Learned estimates of DFT results.

When orthorhombic platinum digermanide (010) on tetragonal niobium phosphide (001) is calculated with ML-r²SCAN+rVV10 (remark: this method failed a lab check), the work of separation W_sep is 3.5 J/m2. We ran ML-HSE on the (21-30) surface of Sc3InN4 [P63/mmc] (from the bulk band edges) and found that its ionization potential is 4.2 eV. When an YZn contact to germanium(001) is calculated with ML-r²SCAN, the interface energy per unit area is -1.1 J/m2. We ran ML-r²SCAN+rVV10 on a (10-10) slab of Ba2K2Te3 [R3m] and found that its ionization potential is 3.9 eV. When rhombohedral gallium oxide (0001) on tetragonal copper indium sulfide (110) is calculated with ML-r²SCAN+rVV10 (remark: this method failed a lab check), the work of separation W_sep is 1.1 J/m2. When Ga7Hf22In13 [I4mm] is calculated with ML-r²SCAN, the E_form is -0.3 eV atom⁻¹. When a (10-11) slab of O8OsPd3 [R-3m] is calculated with ML-r²SCAN, the surface energy γ is 1.0 J/m2. We ran ML-r²SCAN on non-crystalline 84.4SiO2–11.6Y2O3–4Al2O3 (mol%) (remark: a learned potential made the glass) and found that its formation energy per atom is -3.1 eV atom⁻¹. When Pm-3m Ti3AlC(100) on P6422 TaSi2(0001) is calculated with ML-r²SCAN+rVV10 (remark: this method failed a lab check), the work of separation W_sep is 4.1 J/m2. When HfO12Pb2Sc4 [P1] is calculated with ML-r²SCAN, the estimated energy gap is 2.4 eV. When CuBNi2Si4As4 [C222] is calculated with ML-HSE, the estimated energy gap is 0.0 eV. When Pm-3m SrTl(110) on Fm-3m Fe3Si(110) is calculated with ML-r²SCAN+rVV10 (remark: this method failed a lab check), the work of separation W_sep is 2.0 J/m2. We ran ML-r²SCAN on a (001) slab of AgAlMg2S4 [I-42m] and found that its surface energy γ is 0.8 J/m2. We ran ML-r²SCAN on Sr3Ni2Cu4As6 [C2] and found that its plasma energy is 3.3 eV. We ran ML-r²SCAN+U on Ba3Fe2O9Te [P63mc] (evaluated at temperature T = 300 K) and found that its phonon thermal conductivity of the isotopically pure crystal is 2.6 W m⁻¹ K⁻¹. We ran ML-r²SCAN+rVV10 on cubic potassium magnesium fluoride (100) on cubic Laves phase LuIr2(111), coincidence cell 2 (remark: this method failed a lab check) and found that its work of separation W_sep is 1.5 J/m2.